Within ML-DFT (r2SCAN), Ba2BPd (P4mm) is found to have a predicted band gap of 0.00 eV.
amorphous AlScZrOxNy (Al:Sc:Zr = 55:23:22, O:N = 31:69) was studied in ML-r2SCAN with HSE06's shift (remark: a learned potential made the glass; this method failed a lab check), where its predicted optical band gap Eg from the Tauc plot equals 3.44 eV.
Zn2CoBr6 (P2/m) was studied in ML-r2SCAN+U+rVV10, where its ΔHf equals -0.88 eV per atom.
Within ML-r2SCAN+rVV10, amorphous Zn38Sn36Fe26 oxide (remark: a learned potential made the glass) is found to have a modulus of elasticity of 112 GPa.
Nb5B6(010) (Cmmm) on a GaGeTe(0001) (R-3m) substrate was studied in ML-r2SCAN+rVV10 with HSE06 band edges (remark: this method failed a lab check), where its Schottky barrier to the conduction band equals 0.46 eV.
Within ML-DFT (r2SCAN), amorphous Ta0.64Te0.36O2.32 (remark: a learned potential made the glass) is found to have a total dielectric constant (electronic + ionic) of 20.4.
a-HfO2 covered by crystalline SbTa, with 2 interfacial O atoms per nm² was studied in ML-DFT (r2SCAN) (remark: a learned potential made the glass; this method failed a lab check), where its gate electrode EWF equals 4.53 eV.
As2Te3(001) (C2/m) with a MgAl2O4(111) (Fd-3m) overlayer was studied in ML-r2SCAN+rVV10 with HSE06 band edges, where its Ev(MgAl2O4) - Ev(As2Te3) equals -2.32 eV.